These calculated values have been blurred a little, so none is exact.

When monolayer ZrSe2 on PtTe2 is treated with approximate r2SCAN+rVV10, the energy per unit area to separate the interface into unrelaxed slabs is about 0.5 J/m^2.
The approximate HSE functional places the metastable Ec − ε(0/1-) for Cd on Ga's site next to F on N's site in wurtzite GaN (P63mc) at about 0.27 eV.
System: Si0.125Ge0.875/Si0.25Ge0.75 on Ge(001); functional: approximate HSE06 + SOC; electron barrier from Si0.125Ge0.875 into Si0.25Ge0.75: 0.18 eV.
The approximate HSE number for the binding energy Eb for (S(O)-v(Si))^× formed from S(O)^× + v(Si)^× (> 0 is attractive) of S on O's site next to a vacancy of Si in alpha-quartz SiO2 (P3221) is 7.20 eV.
Approximate r²SCAN relative energy of the most stable configuration found at 4.34 Å separation (q = -2, closest pair set to zero) for a defect pair of B incorporated on the Si sublattice and N incorporated on the O sublattice in tetragonal HfSiO4 (I41/amd): -0.44 eV.
Evaluating the metastable ε(2+/1+) − Ev for a defect pair of Al incorporated on the Zn sublattice and Sn incorporated on the Zn sublattice in wurtzite ZnO (P63mc) with approximate r²SCAN gives 0.9 eV.
In the case of a defect pair of antisite As on the Ga sublattice and an interstitial H atom in cubic GaAs, the metastable acceptor ionization energy (0/1-) from approximate r²SCAN is 0.8 eV.
For the metastable Ec − ε(0/1-) of a vacancy of Cd next to interstitial H in zinc-blende CdTe (F-43m), approximate HSE yields about 1.35 eV.
For a system consisting of hexagonal NbN (10-10) deposited on rhombohedral CuAlO2 (01-12) (remark: this method failed a lab check: work of separation), the approximate r2SCAN+rVV10 work of interfacial separation is 2.8 J/m^2.
The approximate HSE data give the ε(2-/3-) − Ev for Ca on Zr's site next to Nb on Zr's site in monoclinic ZrO2 (P21/c) as 4.57 eV.
Approximate HSE predicts the metastable Ec − ε(5+/4+) for C on O's site next to Ta on Hf's site in HfZrO4 (Pc, an ordered alloy) to be about 3.20 eV.
In the approximate r²SCAN description of the In0.5Ga0.5As/InP(001) interface, the hole barrier from In0.5Ga0.5As into InP is 0.31 eV.
As for a defect pair of Al incorporated on the Si sublattice and Y incorporated on the Hf sublattice in hafnon (HfSiO4) (remark: the host may rearrange around Al_Si–Y_Hf(+1)), the ε(1+/1-) − Ev with approximate r²SCAN comes out at -0.21 eV.
The approximate HSE value of the binding energy Eb for neutral defects (> 0 is attractive) for a defect pair of a substitutional Ge impurity and a substitutional Sn impurity in Si-I is -0.12 eV.
